# Values estimated by a neural network for real and hypothetical materials (not calculations)

When glassy Si$_{0.41}$B$_{0.24}$Al$_{0.18}$La$_{0.17}$O$_{1.057}$N$_{0.432}$ is calculated with ML-r2SCAN+rVV10 (remark: a learned potential made the glass), the mass density (ρ) is 3.42 g/cm³.
When glassy (SnO$_{2}$)$_{0.632}$(GeO$_{2}$)$_{0.332}$(In$_{2}$O$_{3}$)$_{0.036}$ is calculated with ML-r2SCAN+rVV10 (remark: a learned potential made the glass), the mass density (ρ) is 5.90 g/cm³.
When glassy (La$_{2}$O$_{3}$)$_{0.44}$(Al$_{2}$O$_{3}$)$_{0.164}$(TiO$_{2}$)$_{0.276}$(Ta$_{2}$O$_{5}$)$_{0.121}$ is calculated with ML-r2SCAN+rVV10 (remark: a learned potential made the glass), the mass density (ρ) is 5.84 g/cm³.
We ran ML-r2SCAN+rVV10 on glassy (Bi$_{2}$O$_{3}$)$_{0.403}$(ZrO$_{2}$)$_{0.475}$(HfO$_{2}$)$_{0.086}$(La$_{2}$O$_{3}$)$_{0.036}$ (remark: a learned potential made the glass) and found that its mass density (ρ) is 7.49 g/cm³.